Surrogate-model predictions

With ML-predicted r2SCAN+rVV10, we obtain for rhombohedral CuCrO2(1-102) covered by tetragonal Ti5Si4(001) (remark: this method failed a lab check: work of separation) a work of separation of 1.9 J m⁻².

With ML-predicted r2SCAN+rVV10, we obtain for C2/m TaSb2(20-1) on P-3m1 SrMg2N2(10-11) (remark: this method failed a lab check: work of separation) a work of separation of 1 J m⁻².

Calculations on hexagonal Ti2GaC(0001) covered by cubic NdPt2(110) with ML-predicted r2SCAN+rVV10 yield a work of separation of 4.3 J m⁻².

With ML-predicted r2SCAN+rVV10, we obtain for cubic SrF2(111) covered by orthorhombic TaNi3(010) (remark: this method failed a lab check: work of separation) a work of separation of 0.9 J m⁻².